Rough figures, taken from calculations and perturbed at random.

Entry for a N_O-H_i pair in indium gallium zinc oxide (P2/m, chemically ordered alloy) (remark: N_O–H_i(+5) may not be converged): approximate HSE06 metastable (5+/4+) defect level above the top of the valence band = about 0.9 eV.
Approximate HSE06 puts the metastable (-/2-) defect level above the top of the valence band for a Ge_Y-H_i pair in C-type yttrium sesquioxide at 3.60 eV.
[approximate HSE06] The metastable (3+/2+) defect level above the top of the valence band for a Ca_Hf-S_O pair in m-hafnium(IV) oxide is about 1.0 eV.
In the case of a C_O-F_O pair in ordered Hf0.5Zr0.5O2 (Pc, chemically ordered alloy) (remark: the host may rearrange around C_O–F_O(+7); C_O–F_O(+7) may not be converged), the metastable (7+/6+) defect level above the top of the valence band from approximate HSE06 is 2.99 eV.
Going by approximate HSE06, the metastable (0/-) defect level above the top of the valence band for a Mg_Sc-Si_Sc pair in C-type scandium sesquioxide should be about 4.81 eV.
Within the approximate HSE06 approximation, the metastable (3+/2+) defect level above the top of the valence band for a N_O-Y_Hf pair in polar orthorhombic hafnium(IV) oxide (Pca21) takes the value about 0.7 eV.
Modelling a Ge_Y-Ge_Y pair in cubic yttrium sesquioxide with approximate r2SCAN, one finds that the metastable (2-/3-) defect level above the top of the valence band is about 4.46 eV.
What does approximate r2SCAN give for the metastable (2-/3-) defect level above the top of the valence band of an Al_Ti-Mg_Ti pair in anatase titanium(IV) oxide (I41/amd)? about 0.55 eV.
The short answer is that the approximate r2SCAN metastable (2+/+) defect level above the top of the valence band for a Ba_Hf-v_O pair in monoclinic hafnium(IV) oxide (remark: the host may rearrange around Ba_Hf–v_O(+2); a lower state of Ba_Hf–v_O(+2) may be missing) is -0.08 eV.
The predicted metastable (+/0) defect level above the top of the valence band for a F_O-O_i pair in cubic yttrium sesquioxide (remark: the host may rearrange around F_O–O_i(+1); the host may rearrange around F_O–O_i(0)), using approximate r2SCAN, is 0.98 eV.
